## Td-MoTe2/1L-WS2 contact
ML-r2SCAN+rVV10 results
W_ad (unrelaxed): 0.26 J m-2

## Fe3Pd4Zn (P6/mmm)
ML-r2SCAN results
intraband plasma frequency: 5.25 eV

## BeIn2Se4 (I-42m)
ML-r2SCAN+rVV10 results
hole mass: 0.75 m₀

## Al0.0625Ga0.9375As0.5625Sb0.4375/In0.75Al0.25As0.4375P0.5625 on InP(001)
ML-HSE06 + spin-orbit coupling results
remark: this method failed a lab check
CBO (In0.75Al0.25As0.4375P0.5625 relative to Al0.0625Ga0.9375As0.5625Sb0.4375): -0.04 eV

## MgAl2Ge2 (0001) surface (P-3m1)
ML-RPBE results
RPBE adsorption energy of C: 3.72 eV

## Si2SbTe4WO4 (P21/c)
ML-r2SCAN+rVV10 results
remark: without LO-TO splitting
top zone-centre optical mode: 1017 1/cm

## Li2CdSnSe4 (Pna21), at 300 K
ML-r2SCAN+rVV10 results
lattice thermal conductivity κ_pure of isotopically pure material: 3.08 W/(m K)

## Cr2GeO4 (Fddd), (111) surface, from the bulk band edges
ML-r2SCAN+U results
ionization potential: 5.05 eV

## Immm Nb3B4(001) on Pbcn BiVO4(010)
ML-r2SCAN+rVV10 with HSE06 band edges results
remark: this method failed a lab check
Schottky barrier height for electrons: 0.40 eV

## Co(0001) bonded to BaO-terminated BaSnO3(001) (cubic perovskite type)
ML-r2SCAN+rVV10 with HSE06 band edges results
Schottky barrier height for electrons: -0.41 eV

## Sr2SnP2 (P21/c)
ML-r2SCAN+rVV10 results
K_0: 45.3 GPa

## Ca15PoS14 (0001) surface (P-3m1), from the bulk band edges
ML-HSE06 results
ionization potential: 5.25 eV

## Rh (elemental rhodium) (P63/mmc), (0001) surface
an ML model of the study of adsorption in HSE06 (starting from r2SCAN's structures) results
ΔE_ads(OH) at the HSE06 level: 0.25 eV

## bilayer Zn2CuO2Br2
ML-r2SCAN+rVV10 results
remark: this method failed a lab check
work of separation: 0.259 J m-2

## Li5Ag4Rh3S9 (Pm)
ML-HSE06 results
optical dielectric constant: 8.0

## ZnCrP2O7 (P-1)
ML-r2SCAN+U and HSE06 results
static relative permittivity: 8.2

## ErZr2Al3AgPb (P-62m)
ML-r2SCAN+rVV10 results
E_f: -0.43 eV/atom

## In0.125Al0.4375Ga0.4375Sb/Al0.1875Ga0.8125Sb heterojunction grown on GaSb(001)
ML-HSE06 + spin-orbit coupling results
remark: this method failed a lab check
VBO (In0.125Al0.4375Ga0.4375Sb relative to Al0.1875Ga0.8125Sb): -0.06 eV

## GdCoSn2 (010) surface (Cmcm)
ML-r2SCAN results
meta-GGA (r2SCAN) adsorption energy for *F: -1.89 eV

## MgZn4O5 (I-4m2)
ML-r2SCAN results
high-frequency dielectric constant ε_∞ (r2SCAN): 4.02

## BiInO3 (Pna21), N on O's site
ML-r2SCAN with HSE06 band edges results
remark: further charges may be stable
E(1+/0) - E_VBM: 0.76 eV

## CuGeO3 (copper metagermanate) (R-3), manganese substituting for copper (Mn(Cu))
ML-r2SCAN with HSE06 band edges results
remark: further charges may be stable
E(1+/0) - E_VBM: 2.54 eV

## Na2Hg2SiSe3S2 (Cc)
ML-r2SCAN results
K_0: 28.6 GPa

## Na7Bi11Sb2Se23 (20-1) surface (C2/m), from the bulk band edges
ML-HSE06 results
ionization potential: 5.12 eV

## TlGaS2 (thallium thiogallate) (R-3m)
ML-r2SCAN results
static relative permittivity: 42.4

## TlAlSe2 (100) surface (Fd-3m)
ML-r2SCAN results
ionization potential: 5.51 eV

## Ti3TaC2As2 (Pmmn)
ML-r2SCAN results
estimated VBM–CBM gap: 0.00 eV

## VI2 bilayer
ML-r2SCAN+rVV10 results
remark: this method failed a lab check
work of separation: 0.206 J m-2

## CoNiBeSi (P2/c), (010) surface
ML-RPBE results
RPBE adsorption energy of CH3: 0.71 eV

## HfMg4C4 (001) surface (I4/m)
ML-r2SCAN results
surface energy per unit area: 1.02 J m-2

## VNiTe4 bilayer
ML-r2SCAN+rVV10 results
remark: this method failed a lab check
work of separation: 0.391 J m-2

## face-centered cubic gold, dilute W impurity
ML-r2SCAN results
enthalpy of solution from the pure element: 2.44 eV